SrMn2AsP (I4mm), at 300 K
functional: ML-DFT-r2SCAN
isochoric heat capacity: 1.86 MJ/(m³ K)

IrPbCuS$_{4}$ (Imma), at 300 K
functional: ML-DFT-r2SCAN
isochoric heat capacity: 1.89 MJ/(m³ K)